Surrogate-model predictions

crystal; method; remark; result
Mo2B(001)/Ti2AlC(0001) stack; surrogate r2SCAN+rVV10; -; ideal work of separation (W_sep) 4.96 J/m^2
ZrMo2(110)/Ir3Ge7(110) stack; surrogate r2SCAN+rVV10; -; ideal work of separation (W_sep) 4 J/m^2
Imm2 Cu2GeTe3(010) on P63/mmc Zr(0001); surrogate r2SCAN+rVV10; -; ideal work of separation (W_sep) 2.41 J/m^2
Fd-3m HfW2(111) on P4/nmm BiOBr(001); surrogate r2SCAN+rVV10; this method failed a lab check: work of separation; ideal work of separation (W_sep) 0.94 J/m^2
GaF3(10-14)/Ba3V2O8(0001) stack; surrogate r2SCAN+rVV10; -; ideal work of separation (W_sep) 0.51 J/m^2
Ti3B4(001)/TaB2(0001) stack; surrogate r2SCAN+rVV10; -; ideal work of separation (W_sep) 4.26 J/m^2
hexagonal ZnS(10-10) [4H polytype]/HfSe2(0001) stack; surrogate r2SCAN+rVV10; -; ideal work of separation (W_sep) 0.3 J/m^2
Cd(0001) on NiSi(210) (MnP structure); surrogate r2SCAN+rVV10; this method has passed no lab check, and failed one on pairs that react; separation work 1.83 J/m^2
PtSb(10-10)/Os(10-11) stack; surrogate r2SCAN+rVV10; -; ideal work of separation (W_sep) 2.86 J/m^2
interface between Y(0001) and Ti-ended PbTiO3(100); surrogate r2SCAN+rVV10; this method failed a lab check: a work of adhesion's change between two substrates; separation work 2.92 J/m^2
MgAu(111)/TiH2(101) stack; surrogate r2SCAN+rVV10; -; ideal work of separation (W_sep) 1.48 J/m^2
Li(110)/Ta2Ni(110) stack; surrogate r2SCAN+rVV10; -; ideal work of separation (W_sep) 2.32 J/m^2
CdSnP2(101)/cubic CuI(110) stack; surrogate r2SCAN+rVV10; -; ideal work of separation (W_sep) 0.6 J/m^2
YbPd(110)/KNbO3(100) stack; surrogate r2SCAN+rVV10; this method failed a lab check: work of separation; ideal work of separation (W_sep) 0.69 J/m^2
R-3m Ti5Al2C3(0001) on R-3m Ba2NF(01-12); surrogate r2SCAN+rVV10; this method failed a lab check: work of separation; ideal work of separation (W_sep) 0.68 J/m^2
Cd(0001)/Nb2C(100) stack; surrogate r2SCAN+rVV10; -; ideal work of separation (W_sep) 2.75 J/m^2